{"formula": "1L-PtS2/Ir(100) interface", "xc": "ML-r2SCAN+rVV10", "rigid work of separation [J m-2]": 2.19}
{"formula": "1L-α-In2Se3 (octahedral In down)/VTe2 interface", "xc": "ML-r2SCAN+rVV10", "rigid work of separation [J m-2]": 0.26}
{"formula": "1L-MoTe2/Pd(110) interface", "xc": "ML-r2SCAN+rVV10", "rigid work of separation [J m-2]": 1.70}
{"formula": "1L-PdS2/Cu(111) interface", "xc": "ML-r2SCAN+rVV10", "rigid work of separation [J m-2]": 1.29}